Estimated by a model fitted to DFT

estimated r2SCAN+rVV10 run on P-421c Pd4Se(001) on R3c BiAlO3(11-20) (remark: this method failed a lab check: work of separation) finished: W_sep = 1.61 J m-2